Properties predicted by machine learning for possibly hypothetical materials (not first-principles results)

crystal	symmetry	theory	daylight through a 10 nm film [%]
Ga4BaGe3	#123	ML-r²SCAN	16.5